Machine-learning estimates for materials that may not exist:

[ML-RPBE] (101̄2)-oriented Mg₂Rh₃Sb surface [P3̄m1]: Ead of H using RPBE = -0.60 eV
[an ML model of the study of adsorption in HSE06 (starting from r2SCAN+rVV10's structures)] (122̄)-oriented AgOs₂F₁₂ surface [P1̄]: ΔE_ads(CO) at the HSE06 level = -0.46 eV